Surrogate-model predictions.

triclinic SnTi$_2$CdO$_6$ (P$\bar{1}$, no. 2) | ML-r²SCAN | modulus of rigidity 34.3 GPa
monoclinic V$_3$ScO$_9$ (P2$_1$/m, no. 11) | ML-r2SCAN+U | formation energy per atom -2.63 eV atom⁻¹
rhombohedral Co$_2$Be$_{25}$O$_{28}$ (R$\bar{3}$m, no. 166), (10$\bar{1}$4) surface plane | ML-r²SCAN | valence band maximum below the vacuum level 5.44 eV
trigonal C$_8$H$_4$FVO$_2$ (P$\bar{3}$1c, no. 163) | ML-r2SCAN+rVV10 | m$_e$* 7.0 mₑ
P63mc ZnO(0001)B on Ibam Ba2ZnAs2(010) | ML-r2SCAN+rVV10 with HSE06 band edges | valence band discontinuity ΔE$_v$ (positive if higher in ZnO) -2.24 eV
Au3CSn (Pm-3m), (321) surface | ML-r2SCAN+rVV10 | specific surface energy 0.62 J/m2
TiO$_2$-P$_2$O$_5$-Bi$_2$O$_3$ glass (molar ratio 84.4:12.1:3.5) | ML-r2SCAN+rVV10 (remark: a learned potential made the glass) | formation energy -3.01 eV atom⁻¹
Mg2Zr8Fe2Rh7 (R3m) | ML-r²SCAN | formation energy per atom -0.61 eV atom⁻¹
orthorhombic NpTl$_2$O$_6$ (Pbcn, no. 60), missing O atom (VO) | ML-DD-RSH-CAM (remark: further charges may be stable) | donor level (+/0) above E$_v$ 2.39 eV
orthorhombic AlAuMgCa (Cmc2$_1$, no. 36), (110) surface plane | ML-r2SCAN+rVV10 | specific surface energy 1.03 J/m2
KCuO$_2$(010) (Cmcm)/BiOCl(001) (P4/nmm) | ML-r2SCAN+rVV10 (remark: this method failed a lab check) | work of separation 0.20 J/m2
tetragonal Al$_3$BaLiN$_4$ (I4$_1$/a, no. 88) | ML-HSE | estimated electronic band gap 3.73 eV
non-crystalline Ni$_{46}$Zr$_{43}$Pt$_{11}$ | ML-r²SCAN (remark: a learned potential made the glass; the modulus is about 15% above a fully relaxed glass's) | elastic modulus (E) 96 GPa
P213 CoSi(110) on R3m MoSe2(0001) | ML-r2SCAN+rVV10 with HSE06 band edges (remark: this method failed a lab check) | E$_c$ − E$_F$ at the interface 0.64 eV
tetragonal SnPd$_5$La (P4/mmm, no. 123), (104) surface plane | ML-r²SCAN | r²SCAN adsorption energy of Cl -1.97 eV
trigonal ZrTm$_4$N$_5$ (P31m, no. 157), neutral missing N atom (VN), N-rich limit | ML-r²SCAN | E$_f$ 4.23 eV
orthorhombic BaSi$_2$PN$_5$ (P2$_1$2$_1$2$_1$, no. 19), antisite Ba on the N sublattice (BaN) | ML-r2SCAN with HSE06 band edges (remark: further charges may be stable) | acceptor level (0/-) above E$_v$ 3.44 eV
RbZr5ON5 (P2_1/m, No. 11), (1 0 2) slab | ML-GGA-PBEsol | WF 2.17 eV
a-Al$_2$O$_3$–crystalline Ni$_3$Ir interface | ML-r²SCAN (remark: a learned potential made the glass; this method failed a lab check) | Φ$_m$,eff 4.99 eV
ScZrRuGa (P4mm) | ML-r²SCAN | ρ(300 K) 25.2 micro-ohm cm
monoclinic CdLi$_2$SiTe$_2$Se$_2$ (C2, no. 5), substitutional N impurity at the Te site (NTe), under the most favorable growth conditions for the defect | ML-r2SCAN+rVV10 with HSE06 band edges (remark: further charges may be stable) | defect formation energy at mid-gap 2.82 eV
tetragonal Zn$_3$Sc$_4$Y$_8$S$_6$ (P4$_2$/mmc, no. 131) | ML-r2SCAN+D4 | modulus of rigidity 49.0 GPa
Ba3Na2AlSn2P6Au (P21/c) | ML-r²SCAN | m$_e$* 0.63 mₑ
SrInAgS4O14 (P-1) | ML-r2SCANh | high-frequency dielectric constant 2.62